## amorphous Fe26Si45W29
ML-DFT-r2SCAN results
remark: a learned potential made the glass; the modulus is about 15% above a fully relaxed glass's
modulus of elasticity: 191 GPa

## amorphous Si0.73Zn0.27OxNy (N/(N+O) = 0.3)
ML-r²SCAN+rVV10 results
remark: a learned potential made the glass
modulus of elasticity: 107 GPa

## amorphous Nb47Mo47P6 oxide
ML-r²SCAN+rVV10 results
remark: a learned potential made the glass
modulus of elasticity: 47.7 GPa

## amorphous Cr10Nb58Ti20Zr12
ML-DFT-r2SCAN results
remark: a learned potential made the glass; the modulus is about 15% above a fully relaxed glass's
modulus of elasticity: 85 GPa

## amorphous In0.56Zn0.27Si0.17O1.45
ML-r²SCAN+rVV10 results
remark: a learned potential made the glass
modulus of elasticity: 97 GPa

## amorphous Si0.83B0.09Zr0.08O1.955
ML-r²SCAN+rVV10 results
remark: a learned potential made the glass
modulus of elasticity: 61 GPa

## amorphous Nb45Bi44Si11 oxide
ML-r²SCAN+rVV10 results
remark: a learned potential made the glass
modulus of elasticity: 59 GPa

## amorphous Si0.68B0.2Ge0.12O1.9
ML-r²SCAN+rVV10 results
remark: a learned potential made the glass
modulus of elasticity: 52.4 GPa

## amorphous Si0.61La0.19P0.11Ti0.09O1.96
ML-r²SCAN+rVV10 results
remark: a learned potential made the glass
modulus of elasticity: 64 GPa

## amorphous Si0.8Li0.2O1.7
ML-r²SCAN+rVV10 results
remark: a learned potential made the glass
modulus of elasticity: 66 GPa

## amorphous Hf0.42Al0.35Si0.23O1.825
ML-r²SCAN+rVV10 results
remark: a learned potential made the glass
modulus of elasticity: 126 GPa

## amorphous Si0.38B0.32N0.3 (ρ = 2.415 g/cm³)
ML-r²SCAN+rVV10 results
remark: a learned potential made the glass
modulus of elasticity: 162 GPa

## amorphous Hf0.46Ca0.33Zr0.21OxNy (N/(N+O) = 0.22)
ML-r²SCAN+rVV10 results
remark: a learned potential made the glass
modulus of elasticity: 118 GPa

## amorphous Si–N–H (37 at.% Si, 13 at.% N and 50 at.% H, ρ = 2.139 g/cm³)
ML-r²SCAN+rVV10 results
remark: a learned potential made the glass
modulus of elasticity: 80 GPa

## amorphous B20N62Nb11Si7
ML-DFT-r2SCAN results
remark: a learned potential made the glass; the modulus is about 15% above a fully relaxed glass's
modulus of elasticity: 140 GPa

## amorphous Zn0.55W0.29Ge0.12In0.04O1.72
ML-r²SCAN+rVV10 results
remark: a learned potential made the glass
modulus of elasticity: 62 GPa

## amorphous Al84Ca16 oxynitride with 5% N
ML-r²SCAN+rVV10 results
remark: a learned potential made the glass
modulus of elasticity: 133 GPa

## amorphous Ge27Se67Te6
ML-r²SCAN+rVV10 results
remark: a learned potential made the glass
modulus of elasticity: 13.9 GPa

## amorphous Si0.67W0.22Ba0.11O2.11
ML-r²SCAN+rVV10 results
remark: a learned potential made the glass
modulus of elasticity: 46.9 GPa

## amorphous Zr65Co21Y14
ML-DFT-r2SCAN results
remark: a learned potential made the glass; the modulus is about 15% above a fully relaxed glass's
modulus of elasticity: 62 GPa

## amorphous Si0.69Sr0.31OxNy (N/(N+O) = 0.45)
ML-r²SCAN+rVV10 results
remark: a learned potential made the glass
modulus of elasticity: 100 GPa

## amorphous P19W81
ML-DFT-r2SCAN results
remark: a learned potential made the glass; the modulus is about 15% above a fully relaxed glass's
modulus of elasticity: 225 GPa

## amorphous Si96Fe4 oxynitride with 6% N
ML-r²SCAN+rVV10 results
remark: a learned potential made the glass
modulus of elasticity: 78 GPa

## amorphous Ge25Te17Se58
ML-r²SCAN+rVV10 results
remark: a learned potential made the glass
modulus of elasticity: 15.1 GPa